Ca3Pd20Ge6 [Fm-3m, #225], (111) slab
functional: ML-r²SCAN
F adsorption energy (r2SCAN): -1.20 eV

MgGa4 [Im-3m, #229], (110) slab
functional: an ML model of the study of adsorption in HSE06 (starting from r2SCAN's structures)
HSE06-calculated hydrogen adsorption energy ΔE_H: 0.13 eV

NaInSi [P4/nmm, #129], (001) slab
functional: ML-RPBE
DFT (RPBE) adsorption energy for H*: 0.35 eV

Ba26Sn9Ge4Te9P4 [R3, #146], (21-31) slab
functional: ML-RPBE
DFT (RPBE) adsorption energy for N*: 0.14 eV

YFe4Al8 [I4/mmm, #139], (100) slab
functional: an ML model of the study of adsorption in HSE06+D4 (starting from r2SCAN's structures)
energy of adsorption of hydrogen from D4-corrected HSE06: -0.79 eV

Ba3MoN3 [R-3, #148], (12-32) slab
functional: an ML model of the study of adsorption in HSE06+D4 (starting from r2SCAN's structures)
adsorption energy E_ads of CO calculated using HSE06 with the D4 dispersion correction: -1.53 eV

VMn [Cmmm, #65], (010) slab
functional: ML-BEEF-vdW, on RPBE's structures
ΔE_ads of N* (DFT, BEEF-vdW): -1.96 eV

Y4Fe3Ag16 [P4/mmm], (101) surface
functional: ML-RPBE
E_ads of NH2 (RPBE): -0.76 eV